Rough figures, taken from calculations and perturbed at random.

The approximate DFT-HSE06 number for the binding energy of the complex (neutral defects, > 0 is attractive) of the hydrogen-oxygen pair (H_{i}–O_{i}) in hexagonal La2O3 (P-3m1, no. 164) is about 3.1 eV.
Approximate DFT-HSE06 | the nitrogen-tin pair (NGe–SnGe) in Ge-I | binding energy of the complex (neutral defects, > 0 is attractive) | about 0.3 eV
The short answer is that the approximate DFT-HSE06 binding energy of the complex (neutral defects, > 0 is attractive) for the fluorine-lanthanum pair (FO–LaHf) in monoclinic HfO2 (P21/c, no. 14) is 5.6 eV.
For a system consisting of the lanthanum-titanium pair (LaHf–TiHf) in HfZrO4 (Pc, no. 7, modeled as an ordered alloy), the approximate DFT-HSE06 binding energy of the complex (neutral defects, > 0 is attractive) is about -0.18 eV.
With the approximate DFT-HSE06 functional, the binding energy of the complex (neutral defects, > 0 is attractive) for the sulfur-sulfur pair (SO–SO) in monoclinic HfO2 (P21/c, no. 14) (remark: a level of S_O–S_O may be missing) works out to 0.79 eV.
With approximate DFT-HSE06, the binding energy of the complex (neutral defects, > 0 is attractive) for the fluorine-nitrogen pair (FO–NO) in C-type Y2O3 is 2.9 eV.
Going by approximate DFT-HSE06, the binding energy of the complex (neutral defects, > 0 is attractive) for P on Ge's site next to Sb on Ge's site in diamond-cubic Ge (Fd-3m) should be -0.08 eV.
When the vacancy-hydrogen pair (v_{Ga}–H_{i}) in ZB GaAs (remark: v_Ga–H_i can rearrange into a lower defect; v_Ga can rearrange into a lower defect) is treated with approximate DFT-HSE06, the binding energy of the complex (neutral defects, > 0 is attractive) is about 3.1 eV.
For the binding energy of the complex (neutral defects, > 0 is attractive) for the silicon-vacancy pair (SiGe–VGe) in rutile GeO2 (P42/mnm, no. 136) (remark: the host may rearrange around Si_Ge–v_Ge(0); Si_Ge–v_Ge can rearrange into a lower defect; v_Ge(0) can rearrange into a lower defect; the host may rearrange around v_Ge(0); v_Ge can rearrange into a lower defect), the approximate DFT-HSE06 value is -0.11 eV.
Applied to Al on Hf's site next to La on Zr's site in HfZrO4 (Pc, an ordered alloy) (remark: Al_Hf–La_Zr(0) can rearrange into a lower defect; the host may rearrange around Al_Hf–La_Zr(0); Al_Hf–La_Zr can rearrange into a lower defect), approximate DFT-HSE06 gives the binding energy of the complex (neutral defects, > 0 is attractive) as 2.0 eV.
If you need the binding energy of the complex (neutral defects, > 0 is attractive) for Ca on Al's site next to Sc on Al's site in wurtzite AlN (P63mc), approximate DFT-HSE06 gives -0.12 eV.
If approximate DFT-HSE06 is used for the phosphorus-hydrogen pair (P_{Ge}–H_{i}) in diamond-cubic Ge, the resulting binding energy of the complex (neutral defects, > 0 is attractive) is 1.75 eV.
Approximate DFT-HSE06 | N on Ge's site next to interstitial F in diamond-cubic Ge (Fd-3m) | binding energy of the complex (neutral defects, > 0 is attractive) | 1.6 eV
